ML-r2SCAN gives the (Si_Th + Th_Si) defect complex in La3Th3Si4 (Amm2) (charge: 0) a ΔE for site exchange of a nearby atom pair of 3.0 eV.